Surrogate-model predictions

We ran surrogate r2SCAN+rVV10 on the Pd(111) (Fm3̄m)/ZrC(100) (Fm3̄m) interface and found that its work of separation (WoS) is 3.2 J/m².
We ran surrogate r2SCAN+rVV10 on the TlErS₂(0001) (R3̄m)/TiO₂(110) (P4₂/mnm) interface and found that its work of separation (WoS) is 0.3 J/m².
We ran surrogate r2SCAN+rVV10 on the NbGe₂(0001) (P6₂22)/Sb(0001) (R3̄m) interface and found that its work of separation (WoS) is 1.1 J/m².
When the ScPd₃(111) (Pm3̄m)/SnNb₂O₆(100) (C2/c) interface is calculated with surrogate r2SCAN+rVV10 (remark: this method failed a lab check: work of separation), the work of separation (WoS) is 1.6 J/m².